Estimates for ideal, clean interfaces

* Pm-3m TiTc(111) on Pm-3m TaIr3(100): ML-r2SCAN+rVV10 W_sep 5.2 J m⁻²
* R-3m B(10-11) on P63/mmc WSe2(0001): ML-r2SCAN+rVV10 W_sep 0.7 J m⁻²
* Fm-3m Rh(111) on I4/mmm MoSi2(001): ML-r2SCAN+rVV10 W_sep 5.1 J m⁻²
* film of MnGa (001) on LaScO3 (001): ML-r2SCAN+rVV10 (remark: this method failed a lab check: work of separation) W_sep 1.7 J m⁻²
* P21/c MoO2(100) on P-3m1 Ta2C(0001): ML-r2SCAN+rVV10 W_sep 3.8 J m⁻²
* film of AlInP2 (100) [zincblende (110)] on AgIn5Se8 (001): ML-r2SCAN+rVV10 W_sep 0.3 J m⁻²
* film of Nb (110) on K2PtCl6 (100): ML-r2SCAN+rVV10 (remark: this method failed a lab check: work of separation) W_sep 0.8 J m⁻²
* film of ScGe (111) on HoHg (111): ML-r2SCAN+rVV10 W_sep 2 J m⁻²
* film of Zr5Te6 (10-10) on NaYS2 (0001): ML-r2SCAN+rVV10 (remark: this method failed a lab check: work of separation) W_sep 0.3 J m⁻²
* film of NbB2 (10-11) on Mg (10-10): ML-r2SCAN+rVV10 W_sep 2 J m⁻²
* film of InGaSb2 (100) [zincblende (110)] on MgF2 (100): ML-r2SCAN+rVV10 W_sep 0.2 J m⁻²
* TiAl (101)/N-terminated Ti3AlN (001) stack: ML-r2SCAN+rVV10 (remark: this method has passed no lab check, and failed one on pairs that react) W_sep 3.1 J m⁻²